Estimates from a network trained on simulations for materials that may not exist (not simulated directly).

[ML-r2SCAN+rVV10] Ti-doped Y₂O₃ glass (11 cation % Ti) (remark: a learned potential made the glass): mean bond length = 2.26 Å